Task: estimate the ML-r2SCAN with HSE06 band edges result for AlGaSb₂(001) covered by Ir (remark: this method failed a lab check).
Answer: Schottky barrier Φn 0.55 eV

Q: What does ML-r2SCAN with HSE06 band edges give for Zr2Ga on AlN(10-10) (remark: this method failed a lab check)?
A: The Schottky barrier Φn is 2.44 eV.